glassy Te-Sb-Ga (28 at.% Sb and 7 at.% Ga, balance Te) / an ML model of a learned potential / volumetric mass density: 5.90 g cm⁻³
amorphous La67Al20Si13 oxide / an ML model of a learned potential / volumetric mass density: 5.27 g cm⁻³
glassy SiS / an ML model of a learned potential / volumetric mass density: 2.08 g cm⁻³
glassy Y25.7Si15.8O35.1N23.4 / an ML model of a learned potential / volumetric mass density: 4.47 g cm⁻³
glassy Te-Ge-Sb-S (24 at.% Ge, 20 at.% Sb and 11 at.% S, balance Te) / an ML model of a learned potential / volumetric mass density: 5.42 g cm⁻³
amorphous Si40Ta39Y21 oxynitride with 29% N / an ML model of a learned potential / volumetric mass density: 5.50 g cm⁻³
glassy Al-Si-La-O (cation ratio Al:Si:La = 43:33:24) / an ML model of a learned potential / volumetric mass density: 3.64 g cm⁻³
glassy Ta-La-Ti-O (cation ratio Ta:La:Ti = 39:35:26) / an ML model of a learned potential / volumetric mass density: 6.09 g cm⁻³
glassy Te-Si-Ge (22 at.% Si and 15 at.% Ge, balance Te) / an ML model of a learned potential / volumetric mass density: 4.58 g cm⁻³
glassy Al-La-Si-O (cation ratio Al:La:Si = 59:25:16) / an ML model of a learned potential / volumetric mass density: 3.84 g cm⁻³
glassy Se-Ga (16 at.% Ga, balance Se) / an ML model of a learned potential / volumetric mass density: 4.28 g cm⁻³
glassy As-Se-Ge-S (35 at.% Se, 8 at.% Ge and 4 at.% S, balance As) / an ML model of a learned potential / volumetric mass density: 4.24 g cm⁻³
glassy Al-Ta-O (cation ratio Al:Ta = 79:21) / an ML model of a learned potential / volumetric mass density: 4.36 g cm⁻³
glassy Se-As-Te (30 at.% As and 18 at.% Te, balance Se) / an ML model of a learned potential / volumetric mass density: 4.57 g cm⁻³
glassy Se-As-Ge (20 at.% As and 17 at.% Ge, balance Se) / an ML model of a learned potential / volumetric mass density: 4.04 g cm⁻³
amorphous Si87La7Sr6 oxide / an ML model of a learned potential / volumetric mass density: 2.61 g cm⁻³
amorphous As62S29Se9 / an ML model of a learned potential / volumetric mass density: 3.73 g cm⁻³
amorphous Ti47Si31Ta22 oxynitride with 37% N / an ML model of a learned potential / volumetric mass density: 4.80 g cm⁻³
amorphous Si73Mg19Y8 oxynitride with 39% N / an ML model of a learned potential / volumetric mass density: 2.95 g cm⁻³
glassy Si22La9.8Al6.1O51N11.2 / an ML model of a learned potential / volumetric mass density: 3.74 g cm⁻³
glassy Al-Si-Ti-O (cation ratio Al:Si:Ti = 58:29:13) / an ML model of a learned potential / volumetric mass density: 2.76 g cm⁻³
amorphous Si65Sr35 oxynitride with 20% N / an ML model of a learned potential / volumetric mass density: 3.30 g cm⁻³
glassy Si21.6Al16.4Ti2O36N24 / an ML model of a learned potential / volumetric mass density: 2.83 g cm⁻³
glassy Si-La-Mg-O (cation ratio Si:La:Mg = 43:41:16) / an ML model of a learned potential / volumetric mass density: 4.40 g cm⁻³
glassy Te-S-As-Ge (33 at.% S, 9 at.% As and 6 at.% Ge, balance Te) / an ML model of a learned potential / volumetric mass density: 4.58 g cm⁻³
glassy Al-Si-Sc-O (cation ratio Al:Si:Sc = 58:23:19) / an ML model of a learned potential / volumetric mass density: 2.90 g cm⁻³
glassy Si-La-Al-O (cation ratio Si:La:Al = 53:32:15) / an ML model of a learned potential / volumetric mass density: 3.78 g cm⁻³
amorphous Al71Si22La7 oxynitride with 37% N / an ML model of a learned potential / volumetric mass density: 3.31 g cm⁻³
glassy Si25.1Ta5.7Sc4.6O51.7N12.9 / an ML model of a learned potential / volumetric mass density: 3.49 g cm⁻³
glassy Si-Al-La-O (cation ratio Si:Al:La = 46:40:14) / an ML model of a learned potential / volumetric mass density: 3.09 g cm⁻³
glassy Si35Al1.8O44.2N19 / an ML model of a learned potential / volumetric mass density: 2.54 g cm⁻³
glassy Ge-S-Si (39 at.% S and 14 at.% Si, balance Ge) / an ML model of a learned potential / volumetric mass density: 3.26 g cm⁻³